| Compound | Space group | System | Functional | Remark | Result |
|---|---|---|---|---|---|
| CuGe12Si16P3 | P1 | interstitial Zn | an ML model of the study of a defect (r2SCAN, against HSE06's band edges) | further charges may be stable | defect formation energy for a midgap Fermi level, minimized over the allowed atomic chemical potentials 1.81 eV |
| PbZrO3 | Pbam | Sr on Pb's site | an ML model of the study of a defect (r2SCAN, against HSE06's band edges) | further charges may be stable | defect formation energy for a midgap Fermi level, minimized over the allowed atomic chemical potentials 0.22 eV |
| cubic ordered Mg0.125Hg0.875Se | F-43m | Hg interstitial, optimal growth conditions for forming the defect | ML-r2SCAN with HSE06 band edges | further charges may be stable | formation energy with the Fermi level at midgap 0.06 eV |
| monoclinic HgAgK3Sb2 | Pc | Ca substitutional on Hg | an ML model of the study of a defect (r2SCAN+rVV10, against HSE06's band edges) | further charges may be stable | defect formation energy for a midgap Fermi level, minimized over the allowed atomic chemical potentials 1.07 eV |
| monoclinic Cr5NaSe8 | C2/m | La substitutional on Na, optimal growth conditions for forming the defect | ML-r2SCAN+rVV10 with HSE06 band edges | further charges may be stable | formation energy with the Fermi level at midgap 0.52 eV |
| BaSi2O5 | Pnma | La on Ba's site | an ML model of the study of a defect (r2SCAN, against HSE06's band edges) | further charges may be stable | defect formation energy for a midgap Fermi level, minimized over the allowed atomic chemical potentials -0.65 eV |
| monoclinic TaYO4 | P2/c | Se interstitial | an ML model of the study of a defect (r2SCAN, against HSE06's band edges, with one trapped carrier's self-interaction removed) | further charges may be stable | defect formation energy for a midgap Fermi level, minimized over the allowed atomic chemical potentials 5.40 eV |
| orthorhombic CuPrSrSe3 | Pnma | Cu interstitial, optimal growth conditions for forming the defect | ML-r2SCAN with HSE06 band edges | further charges may be stable | formation energy with the Fermi level at midgap 0.75 eV |
| monoclinic SrGeSiS4 | P21/m | K substitutional on Sr, optimal growth conditions for forming the defect | ML-r2SCAN+rVV10 with HSE06 band edges | further charges may be stable | formation energy with the Fermi level at midgap 0.00 eV |
| Hg2CdTe3 | Cc | interstitial S | an ML model of the study of a defect (r2SCAN+rVV10, against HSE06's band edges) | further charges may be stable | defect formation energy for a midgap Fermi level, minimized over the allowed atomic chemical potentials 1.56 eV |
| monoclinic Co3Rb4K12Se7S4 | Cc | Co monovacancy, optimal growth conditions for forming the defect | ML-r2SCAN+rVV10 with HSE06 band edges | further charges may be stable | formation energy with the Fermi level at midgap 0.79 eV |
| orthorhombic ScCuSrSe2S | Cmcm | Gd substitutional on Sc, optimal growth conditions for forming the defect | ML-r2SCAN with HSE06 band edges | further charges may be stable | formation energy with the Fermi level at midgap -0.03 eV |